## a-P-Ti-Ba-O (cation ratio P:Ti:Ba = 37:35:28)
ML-r²SCAN with HSE06's shift results
remark: a learned potential made the glass; this method failed a lab check
predicted Tauc gap: 4.40 eV

## a-Si$_{35.6}$Hf$_{2.7}$O$_{32.1}$N$_{29.6}$
ML-r²SCAN with HSE06's shift results
remark: a learned potential made the glass; this method failed a lab check
predicted Tauc gap: 4.39 eV